ML estimates.

[ML-r²SCAN] monoclinic Cu2BaSnTeSe3 (Cm), neutral vacancy on the Cu sublattice (V_Cu), Cu-rich: formation energy = 0.1 eV